{"formula": "TlCuCdSiS4", "sg": "P31", "xc": "ML-r2SCAN meta-GGA", "remark": "without LO-TO splitting", "top optical phonon [cm⁻¹]": 541}
{"formula": "RbWSbO6", "sg": "P4122", "case": "(110) surface", "xc": "ML-r2SCAN meta-GGA", "surface energy [J/m²]": 0.98}
{"formula": "Zr2CrFeMo2O11", "sg": "#2", "xc": "ML-r2SCAN meta-GGA", "bulk modulus [GPa]": 207}
{"formula": "K2CaCr2O8", "sg": "#166", "case": "(01-15) slab, from the bulk band edges", "xc": "ML-r2SCAN meta-GGA", "ionization potential [eV]": 7.33}